Surrogate-model predictions for materials that may not exist:

Pm-3m TlCl(110) on Pnma SrZrO3(010) by ML-r2SCAN+rVV10 with HSE06 band edges -> valence band offset of TlCl with respect to SrZrO3 1.06 eV
trigonal MgCl2(0001)/cubic CaF2(111) heterostructure, coincidence cell 2 by ML-r2SCAN+rVV10 with HSE06 band edges -> valence band offset of MgCl2 with respect to CaF2 0.57 eV
cubic SrF2(110)/orthorhombic SiB3(100) heterostructure by ML-r2SCAN+rVV10 with HSE06 band edges -> valence band offset of SrF2 with respect to SiB3 -5.20 eV
trigonal Ge2As2Te5(0001)/hexagonal WSe2(0001) heterostructure by ML-r2SCAN+rVV10 with HSE06 band edges -> valence band offset of Ge2As2Te5 with respect to WSe2 0.35 eV
hexagonal InN(10-10)/orthorhombic Bi2TeO5(100) heterostructure by ML-r2SCAN+rVV10 with HSE06 band edges -> valence band offset of InN with respect to Bi2TeO5 0.62 eV
rhombohedral Ge4As2Te7(0001)/monoclinic As2Te3(001) heterostructure by ML-r2SCAN+rVV10 with HSE06 band edges -> valence band offset of Ge4As2Te7 with respect to As2Te3 0.28 eV
cubic CdS(110)/cubic Bi12SiO20(110) heterostructure by ML-r2SCAN+rVV10 with HSE06 band edges -> valence band offset of CdS with respect to Bi12SiO20 0.32 eV
rhombohedral GeSb2Te4(0001)/tetragonal AlInP2(100) [zincblende (110)] heterostructure by ML-r2SCAN+rVV10 with HSE06 band edges -> valence band offset of GeSb2Te4 with respect to AlInP2 0.66 eV
cubic ZnTe(110)/tetragonal BaHfN2(001) heterostructure by ML-r2SCAN+rVV10 with HSE06 band edges -> valence band offset of ZnTe with respect to BaHfN2 -1.48 eV
orthorhombic CoAsS(010)/trigonal Mg3Sb2(0001) heterostructure by ML-r2SCAN+rVV10 with HSE06 band edges -> valence band offset of CoAsS with respect to Mg3Sb2 -0.96 eV
rhombohedral KTbS2(10-14)/cubic Si(111) heterostructure, coincidence cell 2 by ML-r2SCAN+rVV10 with HSE06 band edges (remark: 4f levels left out) -> valence band offset of KTbS2 with respect to Si -2.02 eV
cubic Cu2O(111)/hexagonal MoTe2(0001) heterostructure by ML-r2SCAN+rVV10 with HSE06 band edges -> valence band offset of Cu2O with respect to MoTe2 0.01 eV
P-3m1 ZrSe2(0001) on C2/c SrAl4O7(100) by ML-r2SCAN+rVV10 with HSE06 band edges -> valence band offset of ZrSe2 with respect to SrAl4O7 0.78 eV
monoclinic In6S7(101)/hexagonal CaIn2P2(0001) heterostructure by ML-r2SCAN+rVV10 with HSE06 band edges -> valence band offset of In6S7 with respect to CaIn2P2 -0.31 eV
cubic KCl(110)/cubic PtAs2(110) heterostructure by ML-r2SCAN+rVV10 with HSE06 band edges -> valence band offset of KCl with respect to PtAs2 -3.20 eV
F-43m BeS(110) on P-4m2 AlInP2(112) [zincblende (110)] by ML-r2SCAN+rVV10 with HSE06 band edges -> valence band offset of BeS with respect to AlInP2 -1.37 eV